Machine-learning estimates (not calculations)

- B1 Pt2 (I4/mcm): ML-r²SCAN mean linear thermal expansion at 300 K 9.3 ppm/K
- Pd7 Pt4(100) slab (P-1): ML-r²SCAN surface energy 1.80 J/m²
- Ba1 C4 Cr2 O12 (P-1): ML-r2SCAN+U electron effective mass 6.6 electron masses
- amorphous Si0.96Zr0.04O1.11N0.6: ML-r2SCAN+rVV10 (remark: a learned potential made the glass) density 2.69 g/cm³
- crystalline Pb3AlC4 on amorphous ZrO2 with 4.5 O/nm² between them: ML-r²SCAN (remark: a learned potential made the glass) unrelaxed work of separation 2.88 J/m²
- lithium zinc arsenide (LiZnAs) (P4/nmm), zinc antisite on the arsenic site (Zn_As): ML-HSE06 (remark: further charges may be stable) transition level above valence band (+1/0) 0.45 eV
- Cs3 In2 P3 (P21/m): ML-r2SCAN+rVV10 mean lattice thermal conductivity with one isotope of each element at 300 K by the Boltzmann equation in r2SCAN 0.67 W/(m K)
- Ba1 Ni3 P2 (C2/m): ML-r²SCAN phonon-limited resistivity at 300 K 59 μΩ cm
- Nb3 O5 Rb1(100) slab (Cm): ML-PBEsol surface energy 0.53 J/m²
- Pm-3m MgAg(110) on R-3m Bi2Se3(0001): ML-r2SCAN+rVV10 with HSE06 band edges (remark: this method failed a lab check) electron barrier -0.88 eV
- As4 Ba1 Gd1 Y2 (Fmm2): ML-r²SCAN predicted band gap 0.00 eV
- CrRhCl6 (R3): ML-r2SCAN+U+rVV10 formation energy -1.10 eV per atom
- amorphous Hf70In24Al6 oxide: ML-r²SCAN (remark: a learned potential made the glass) static dielectric constant 17.9
- Ga4 Si1(131) slab (Cmmm): ML-r²SCAN surface energy 0.46 J/m²
- Cu6Sn5(001) (C2/c)/PbSe(110) (Fm-3m) interface: ML-r2SCAN+rVV10 (remark: this method failed a lab check) work of separation 0.91 J/m²
- c-BN(110)–VSn2 interface: ML-r2SCAN with HSE06 band edges (remark: this method failed a lab check) electron barrier 2.59 eV